Estimates for ideal, clean interfaces

Q: What does surrogate r²SCAN+rVV10 give for NiAs (10-10)/Pr2O2S (0001) (remark: this method failed a lab check: work of separation)?
A: The work of separation is 0.7 J/m2.

Q: What does surrogate r²SCAN+rVV10 give for HfTe2 (0001)/As2Te3 (100) (remark: this method failed a lab check: work of separation)?
A: The work of separation is 0.2 J/m2.

Q: What does surrogate r²SCAN+rVV10 give for hexagonal BN (0001)/TlInSe2 (211)?
A: The work of separation is 0.3 J/m2.

Task: estimate the surrogate r²SCAN+rVV10 result for Li (100)/Lu2Si2O7 (010) (remark: this method failed a lab check: work of separation).
Answer: work of separation 1.4 J/m2

Q: What does surrogate r²SCAN+rVV10 give for YB12 (111)/LiO (0001) (remark: this method failed a lab check: work of separation)?
A: The work of separation is 1.1 J/m2.

Q: What does surrogate r²SCAN+rVV10 give for Sn (100)/W2C (010)?
A: The work of separation is 2.8 J/m2.

Task: estimate the surrogate r²SCAN+rVV10 result for CoSi (100)/NiB (010).
Answer: work of separation 2.9 J/m2

Q: What does surrogate r²SCAN+rVV10 give for Ag2F (10-10)/ThGe (100)?
A: The work of separation is 2.2 J/m2.

Task: estimate the surrogate r²SCAN+rVV10 result for NdMg2 (111)/Ti3InN (111).
Answer: work of separation 2.7 J/m2

Q: What does surrogate r²SCAN+rVV10 give for the interface between AgMg (110) and lithium niobate-type LiTaO3 (11−20) (remark: this method failed a lab check: a work of adhesion's change between two substrates)?
A: The work of separation is 1.3 J/m2.

Task: estimate the surrogate r²SCAN+rVV10 result for BaAg2 (011)/PdHg (101).
Answer: work of separation 1.5 J/m2

Task: estimate the surrogate r²SCAN+rVV10 result for P4/nmm CaHCl(001) on Cmc21 Bi2SiO5(110).
Answer: work of separation 0.1 J/m2

Q: What does surrogate r²SCAN+rVV10 give for Pb (100)/AlB2-type YSi2 (10-11)?
A: The work of separation is 1 J/m2.

Task: estimate the surrogate r²SCAN+rVV10 result for CoAl (110)/Ag3PO4 (110) (remark: this method failed a lab check: work of separation).
Answer: work of separation 2.1 J/m2

Q: What does surrogate r²SCAN+rVV10 give for NiSb (10-11)/SnF4 (001) (remark: this method failed a lab check: work of separation)?
A: The work of separation is 0.6 J/m2.

Task: estimate the surrogate r²SCAN+rVV10 result for P42/mnm CrO2(101) on Cmcm Pd3Te2(021).
Answer: work of separation 1.2 J/m2